Output of a DFT surrogate for materials that may not exist

| Formula | Symmetry | Case | Theory | Remark | Result |
|---|---|---|---|---|---|
| MgAl2S4 | R-3m | S on Al's site | ML-HSE06 hybrid DFT | further charges may be stable | transition level above valence band (+1/0) 0.61 eV |
| In0.125Ga0.875P/Zn0.5Cd0.5Se heterojunction, pseudomorphic on AlAs0.6875Sb0.3125(001) | - | - | ML-HSE06 + SOC | this method failed a lab check | hole barrier from the first layer into the second 0.64 eV |
| Ga4Fe4Co5 (311) | P4/mmm | - | ML-r2SCAN meta-GGA | - | surface energy 2.06 J/m2 |
| Y3AlSi3 | Cmcm | - | ML-r2SCAN meta-GGA | - | plasma frequency 2.94 eV |
| Zr3Sc14Tl6P3S30 | Cm | - | ML-GGA-PBEsol | - | predicted band gap 0.00 eV |
| CsBi2 | Fd-3m | - | ML-r2SCAN meta-GGA | - | predicted band gap 0.00 eV |
| FeBi2Te4 bilayer | - | - | ML-r²SCAN+rVV10 | this method failed a lab check | work of separation 0.311 J/m² |
| amorphous SiO2/HfO2 with a mixed-oxide dipole layer (75% Nd, 25% C) | - | - | ML-r2SCAN meta-GGA | a learned potential made the glass; this method failed a lab check; the HfO2 is largely crystalline | threshold shift -0.532 V |
| Mg3V2O8 | R-3m | H in an interstitial position | ML-DD-RSH-CAM | further charges may be stable | transition level above valence band (+1/0) 2.93 eV |
| Ba2Ir (10-12) | P-3m1 | - | ML-RPBE | - | adsorption energy of S by RPBE -2.46 eV |
| MoGeC2 (20-23) | P6_3mc | - | ML-r2SCAN meta-GGA | - | surface energy 1.82 J/m2 |
| VTe2 (40-1) | C2/m | - | ML-RPBE | - | adsorption energy of H by RPBE 0.43 eV |
| VAg3 | Pm-3m | single Ag ↔ V site swap, charge: 0 | ML-r2SCAN meta-GGA | - | energy to exchange two nearby atoms 0.11 eV |
| BaRaGe2O6 | P-1 | - | ML-r2SCAN meta-GGA | - | bulk modulus 55 GPa |
| MgAlON | Pca21 | interstitial H | ML-r²SCAN with HSE06 band edges | further charges may be stable | transition level above valence band (+1/0) 3.38 eV |
| V2FeTe4Ir | P4/mmm | - | ML-HSE06 hybrid DFT | - | predicted band gap 0.00 eV |